{"formula": "hexagonal Si3N4 (10-10) on top of cubic CdTe (110)", "xc": "ML-r2SCAN+rVV10 with HSE06 band edges", "valence band discontinuity ΔE_v (positive if higher in Si3N4) [eV]": -1.37}
{"formula": "Cu1 H2 O6 Pb1 S1", "sg": "#11", "xc": "ML-r2SCAN+rVV10", "B_0 [GPa]": 57}
{"formula": "SnGeSe4", "sg": "Cmm2", "case": "As on Se's site, in the growth that favours it most", "xc": "ML-r2SCAN+rVV10 with HSE06 band edges", "remark": "further charges may be stable", "formation energy with the Fermi level at midgap [eV]": 0.98}
{"formula": "In0.0625Al0.625Ga0.3125As/AlP on In0.3125Ga0.6875As(001)", "xc": "ML-HSE06 + spin-orbit coupling", "remark": "this method failed a lab check", "valence band discontinuity ΔE_v (positive if higher in In0.0625Al0.625Ga0.3125As) [eV]": 0.46}